Estimates for ideal, clean interfaces

According to ML-predicted r2SCAN+rVV10, a δ-NbN (100)/Ta (100) junction has a work of separation of 2.91 J/m².
According to ML-predicted r2SCAN+rVV10, a NiSb (10-10)/Ag3PS4 (010) junction (remark: this method failed a lab check: work of separation) has a work of separation of 0.5 J/m².
According to ML-predicted r2SCAN+rVV10, a Sr2ZnN2 (001)/AlAs (110) junction has a work of separation of 1.09 J/m².
At the ML-predicted r2SCAN+rVV10 level, an YCu5 (0001)/ScAlN2 (010) [wurtzite (10-10)] junction (remark: this method failed a lab check: work of separation) shows a work of separation of 2.15 J/m².